Machine-learning estimates, not calculations

{"compound": "Au (111) on top of SnO2-terminated BaSnO₃ (001)", "method": "ML-r2SCAN+rVV10", "remark": "this method failed a lab check: a work of adhesion's change between two substrates", "interface separation energy [J/m^2]": 1}
{"compound": "P4132 Nb3Al2C(100) on P4132 Mo3Al2C(100)", "method": "ML-r2SCAN+rVV10", "work of separation per unit area [J/m^2]": 5.2}
{"compound": "Fe₃Si (100) with a Nb (110) overlayer", "method": "ML-r2SCAN+rVV10", "work of separation per unit area [J/m^2]": 4.8}
{"compound": "AlInP₂ (100) [zincblende (110)] with a Co₂AlSi₂ (11-20) overlayer", "method": "ML-r2SCAN+rVV10", "remark": "this method failed a lab check: work of separation", "work of separation per unit area [J/m^2]": 1.8}
{"compound": "Co₂MnSi (110) with a ScPt₃ (111) overlayer", "method": "ML-r2SCAN+rVV10", "work of separation per unit area [J/m^2]": 3.9}
{"compound": "Ag (111) on top of WO₂ (111)", "method": "ML-r2SCAN+rVV10", "remark": "this method has passed no lab check, and failed one on pairs that react", "interface separation energy [J/m^2]": 1.2}
{"compound": "Cu₃Au (111) on top of rutile-type SiO₂ (110)", "method": "ML-r2SCAN+rVV10", "remark": "this method failed a lab check: a work of adhesion's change between two substrates", "interface separation energy [J/m^2]": 0.7}
{"compound": "CoGe (001) with an Ir₄Si₅ (001) overlayer", "method": "ML-r2SCAN+rVV10", "work of separation per unit area [J/m^2]": 3.9}
{"compound": "CrB₄ (100) with a FePt (001) overlayer", "method": "ML-r2SCAN+rVV10", "work of separation per unit area [J/m^2]": 6.5}
{"compound": "Co₂MnSn (100) with a V (111) overlayer", "method": "ML-r2SCAN+rVV10", "work of separation per unit area [J/m^2]": 5.3}
{"compound": "Mo₅Si₃ (100) with a Ni₃Si (100) overlayer", "method": "ML-r2SCAN+rVV10", "work of separation per unit area [J/m^2]": 5}
{"compound": "VN (100) with a TaP (101) overlayer", "method": "ML-r2SCAN+rVV10", "work of separation per unit area [J/m^2]": 1.7}
{"compound": "Pmmn RuB2(110) on P4mm BaTiO3(110)", "method": "ML-r2SCAN+rVV10", "remark": "this method failed a lab check: work of separation", "work of separation per unit area [J/m^2]": 2}
{"compound": "I4/mmm SnF4(001) on P63mc KSnAs(10-10)", "method": "ML-r2SCAN+rVV10", "work of separation per unit area [J/m^2]": 0.7}
{"compound": "P63/mmc Cd(10-11) on Fm-3m NbN(100)", "method": "ML-r2SCAN+rVV10", "work of separation per unit area [J/m^2]": 1.1}
{"compound": "TaB₂ (10-11) with a FeNi₃ (110) overlayer", "method": "ML-r2SCAN+rVV10", "work of separation per unit area [J/m^2]": 3.8}